Predictions of a model fitted to DFT for known or invented materials (not first-principles results)

With ML-r²SCAN, we obtain for a neutral Fe vacancy defect (Vac_Fe) in hexagonal Fe6CrGe6 [P6/mmm, no. 191] (μ_Fe at the Fe-rich limit) a formation energy of 0.7 eV.
With an ML model of a dielectric-dependent hybrid+SOC, we obtain for β-Al1.5In0.5O3/β-In0.5Ga1.5O3 on β-Al0.75In0.5Ga0.75O3(010) (remark: this method failed a lab check) a conduction band step from β-Al1.5In0.5O3 to β-In0.5Ga1.5O3 of -1.2 eV.
Calculations on largely disordered Rh3Y on amorphous HfO2 with ML-r²SCAN (remark: a learned potential made the glass) yield an unrelaxed W_sep of 3.5 J m-2.
Calculations on Pm-3m TbHg(110) on P63mc GaN(10-10) with ML-r2SCAN+rVV10 with HSE06 band edges (remark: this method failed a lab check; 4f levels left out) yield a φBn of 1.0 eV.
With ML-r²SCAN, we obtain for hexagonal Au4Hf3O2 [P-62m, no. 189] an unscreened plasma frequency of 3.5 eV.
Calculations on orthorhombic AlGaPd2Ba2 [Ibam, no. 72] with ML-r2SCAN+rVV10 yield an unscreened plasma frequency of 3.6 eV.
With ML-r2SCAN on a learned potential's paths, we obtain for Fe hopping between interstitial positions in rhombohedral W2Fe4O9 [R3, no. 146] (ion charge: 1, path: the easiest) an E_mig of 1.3 eV.
With ML-HSE06, we obtain for a Cr-for-Zr substitution (Cr_Zr) in tetragonal V2ZrMgO8 [I-4m2, no. 119] (remark: further charges may be stable) a charge-state transition level (+/0) referenced to the VBM of 0.5 eV.
Calculations on orthorhombic AgYSeS [Cmm2, no. 35] with ML-r²SCAN yield a high-frequency dielectric constant ε∞ (r2SCAN) of 7.4.
With ML-r²SCAN, we obtain for non-crystalline Fe0.53B0.39Ta0.08 (remark: a learned potential made the glass; the modulus is about 15% above a fully relaxed glass's) a Young's modulus of 224 GPa.
With ML-r2SCAN+rVV10, we obtain for the GeF4 homobilayer (remark: this method failed a lab check) a work of adhesion (Wad) of 0.32 J m-2.
Calculations on silicon aluminum boron oxynitride glass (Al/(Si+Al+B) = 0.21, B/(Si+Al+B) = 0.11, N/(N+O) = 0.06) with ML-r2SCAN+rVV10 (remark: a learned potential made the glass) yield a Young's modulus of 75 GPa.
Calculations on silicon boron aluminum oxynitride glass (B/(Si+B+Al) = 0.26, Al/(Si+B+Al) = 0.22, N/(N+O) = 0.5) with ML-r2SCAN+rVV10 (remark: a learned potential made the glass) yield a density of 2.6 g/cm^3.
Calculations on AcMoO3 [P-31m] with ML-r2SCAN+U+rVV10 yield a shear modulus of 52 GPa.
With ML-DD-RSH-CAM, we obtain for a Si vacancy defect (Vac_Si) in orthorhombic AlReSi [Fdd2, no. 43] (remark: further charges may be stable) a charge-state transition level (+/0) referenced to the VBM of 0.0 eV.
With ML-r²SCAN, we obtain for a crystalline W3Hf electrode on a-Al2O3, interfacial oxygen 7 nm⁻² (remark: a learned potential made the glass; this method failed a lab check) an effective workfunction Φ_eff of 4.3 eV.
Calculations on In0.0625Al0.9375As0.5P0.5/Si0.0625Ge0.9375 on Ge(110) with ML-HSE06+SOC (remark: this method failed a lab check) yield a conduction band step from In0.0625Al0.9375As0.5P0.5 to Si0.0625Ge0.9375 of 0.1 eV.
With ML-r²SCAN, we obtain for orthorhombic IrTi3 [Pmm2, no. 25] an unscreened plasma frequency of 3.2 eV.
Calculations on a (010) slab of orthorhombic BeZnHgTe3 [C222_1, no. 20] with ML-r²SCAN yield a γ_surf of 0.3 J m-2.
With ML-r2SCAN with HSE06 band edges, we obtain for interstitial In in BaIn4O7 [Pnma] (in the growth that favours it most) (remark: further charges may be stable) a midgap formation energy of -0.1 eV.
With ML-r²SCAN, we obtain for a-SiO2/a-HfO2 (oxide layer: 50% Sr + 50% U) (remark: a learned potential made the glass; this method failed a lab check; the HfO2 is largely crystalline) a shift in threshold voltage of -0.48 V.
Calculations on Li6HfTi2N6 [P-31m] with ML-r²SCAN yield an electron effective mass of 0.9 mₑ.
With ML-r2SCAN+rVV10, we obtain for non-crystalline Ba0.65As0.35 (remark: a learned potential made the glass) a Young's modulus of 24 GPa.
With ML-r2SCAN+rVV10 with HSE06 band edges, we obtain for Ir(001) deposited on rhombohedral oxyfluoride-type YOF(0001) a φBn of 4.0 eV.